A fitted model's guesses for materials that may not exist (not first-principles results)

When Bi4CaS7 [C2/m] is calculated with ML-r2SCAN+rVV10, the universal anisotropic index is 1.38.
We ran ML-r2SCAN on Ru2Ti [P-3m1] and found that its width of the photon-energy range with hyperbolic dispersion is 0.000 eV.
When SnBa3N2F2 [Cm] is calculated with ML-HSE06, the estimated band gap including spin-orbit coupling is 1.64 eV.
We ran ML-r2SCAN+rVV10 with HSE06 band edges on Cc BiScO3(010) on Fm-3m MgO(100) and found that its Ec(BiScO3) - Ec(MgO) is -3.07 eV.
When NaRhBi [I4/mmm] is calculated with ML-r2SCAN, the ε2 at 3 eV excluding the intraband (Drude) term is 9.0.
We ran ML-r2SCAN+rVV10 on Ba6Sn28Te5P14S8 [Fd-3m] (at 300 K) and found that its phonon frequency at which cumulative κ_lat reaches 90% of the total is 75 cm^-1.
We ran ML-r2SCAN+rVV10 on Ca2Co [Pnma] and found that its phonon contribution to the Helmholtz free energy (T = 298 K) is -35 meV per atom.
When InNbLuC [P-31c] is calculated with ML-r2SCAN, the net magnetic moment μ is 0.000 Bohr magnetons per atom.